# Estimates from a network trained on simulations for real and hypothetical materials (not calculations)

Within ML-r2SCAN+rVV10, Ag2CdGeSeTe3 [P1] is found to have a predicted band gap of 0.42 eV.
Ge4Pd5Ca [I41/acd] was studied in ML-r2SCAN meta-GGA, where its predicted band gap equals 0.00 eV.
Within ML-r2SCAN meta-GGA, Ba2Sr3Zn9 [P-3m1] is found to have a predicted band gap of 0.00 eV.
LaZr [Cm] was studied in ML-r2SCAN meta-GGA, where its predicted band gap equals 0.00 eV.
Within ML-r2SCAN+rVV10, P4S10 [Cc] is found to have a predicted band gap of 2.57 eV.
Within ML-r2SCAN meta-GGA, IrPtRuV [Pmmm] is found to have a predicted band gap of 0.00 eV.
BaO6PdRbTa [F-43m] was studied in ML-r2SCAN+rVV10, where its predicted band gap equals 0.94 eV.
Within ML-r2SCAN meta-GGA, Ag3Ta [P4/mmm] is found to have a predicted band gap of 0.00 eV.